Neural-network predictions for real and hypothetical materials (not calculations):

Q: What does ML-DFT (r2SCAN) give for C21H15ClO in Cc?
A: The hole effective mass mp* is 10 m_e.